{"formula": "AgLaSSe", "sg": "R3̄m", "xc": "ML-r2SCAN+rVV10 and r2SCAN", "conduction-band Fröhlich electron–phonon coupling constant": 1.2}
{"formula": "AcBa₂C₂F₃O₆", "sg": "Pbcn", "xc": "ML-DFT-r2SCAN", "conduction-band Fröhlich electron–phonon coupling constant": 7}